Machine-learning estimates, not calculations

estimated HSE predicts that Te on Ge's site next to interstitial H in diamond-cubic Ge [Fd-3m] has a binding energy (positive if they attract) (between neutral defects) of 1.82 eV.
estimated r²SCAN gives interstitial antimony (Sb$_{\mathrm{i}}$) diffusion in rutile germanium dioxide (-1 charge state) a migration barrier of 0.91 eV.
estimated HSE predicts that a pair made of a niobium-for-gallium substitution and a gallium-on-nitrogen antisite defect in gallium nitride has a binding energy (positive if they attract) (Fermi level at the valence band's top) of -2.13 eV.
surrogate HSE gives a pair made of an interstitial nickel atom and a molybdenum-for-indium substitution in bixbyite indium oxide (remark: shallow levels aren't counted) a transition level above valence band (+2/+1) of 2.19 eV.
estimated r²SCAN gives interstitial molybdenum (Mo$_{\mathrm{i}}$) diffusion in rutile tin dioxide (+2 charge state) a migration barrier of 1.49 eV.
ML-HSE predicts that a pair made of an interstitial copper atom and a zinc-for-carbon substitution in 4H-silicon carbide has a binding energy (positive if they attract) (Zn_C(-1) + Cu_i(+1) → Zn_C–Cu_i(0)) of 1.35 eV.
ML-HSE predicts that a pair made of an interstitial fluorine atom and a beryllium-for-aluminum substitution in rhombohedral lanthanum aluminate has a binding energy (positive if they attract) (Be_Al(-1) + F_i(-1) → Be_Al–F_i(-2)) of 0.13 eV.
surrogate HSE gives a pair made of a silicon interstitial and an interstitial beryllium atom in silicon (remark: shallow levels aren't counted) a transition level above valence band (+1/0) of 0.54 eV.
estimated r²SCAN predicts that interstitial rhenium (Re$_{\mathrm{i}}$) diffusion in corundum alumina (+1 charge state) has a migration barrier of 3.32 eV.
ML-HSE predicts that a pair made of an interstitial lithium atom and an aluminum-for-silicon substitution in α-quartz silica has a binding energy (positive if they attract) (between neutral defects) of 7.39 eV.
ML-r²SCAN predicts that interstitial rhenium (Re$_{\mathrm{i}}$) diffusion in β-silicon nitride (+1 charge state) has a migration barrier of 1.03 eV.
ML-predicted HSE predicts that a pair made of an interstitial sodium atom and a carbon-for-boron substitution in h-boron nitride (remark: shallow levels aren't counted) has a transition level above valence band (-1/-2) of 5.48 eV.
ML-predicted r²SCAN predicts that He migration by the interstitial mechanism in Rh [Fm-3m] (fcc) has a migration barrier of 0.32 eV.
ML-HSE gives a pair made of the oxygen vacancy and a cadmium-for-hafnium substitution in monoclinic hafnium oxide [P2$_{1}$/c] a binding energy (positive if they attract) (between neutral defects) of 7.31 eV.
ML-HSE predicts that a pair made of an interstitial sodium atom and the gallium vacancy in beta-gallium oxide (remark: shallow levels aren't counted) has a transition level below conduction band (+1/0) of 3.06 eV.
ML-HSE predicts that a pair made of a sodium-for-hafnium substitution and a fluorine-for-oxygen substitution in monoclinic ordered Hf$_{0.5}$Zr$_{0.5}$O$_{2}$ [Pc] (an ordered alloy) has a binding energy (positive if they attract) (F_O(+1) + Na_Hf(+1) → F_O–Na_Hf(+2)) of 0.47 eV.
ML-estimated HSE gives a pair made of a nitrogen interstitial and a calcium-for-aluminum substitution in aluminum nitride (remark: shallow levels aren't counted) a transition level above valence band (-1/-2) of 3.42 eV.
estimated r²SCAN gives vacancy-mediated selenium diffusion on the tungsten sublattice in tungsten a migration barrier of 2.16 eV.
surrogate HSE predicts that In on Cu's site next to interstitial Li in Cu2O [Pn-3m] has a binding energy (positive if they attract) (In_Cu(0) + Li_i(0) → In_Cu–Li_i(0)) of 0.07 eV.
estimated HSE predicts that interstitial tungsten (W$_{\mathrm{i}}$) diffusion in bixbyite yttrium oxide (+1 charge state) has a migration barrier of 1.71 eV.
ML-HSE predicts that Ge on Ga's site next to interstitial K in zinc-blende GaAs [F-43m] has a binding energy (positive if they attract) (between neutral defects) of -0.06 eV.
ML-estimated r²SCAN predicts that interstitial sulfur (S$_{\mathrm{i}}$) diffusion in fluorite-type calcium fluoride (+2 charge state) has a migration barrier of 1.3 eV.
ML-predicted HSE gives a pair made of an interstitial copper atom and the oxygen vacancy in sinoite (disilicon dinitride oxide) a binding energy (positive if they attract) (Fermi level at mid-gap) of 1.14 eV.
ML-HSE predicts that a pair made of an interstitial copper atom and the silicon vacancy in zinc-blende Si$_{0.5}$Ge$_{0.5}$ (an ordered alloy) has a binding energy (positive if they attract) (Fermi level at mid-gap) of 1.44 eV.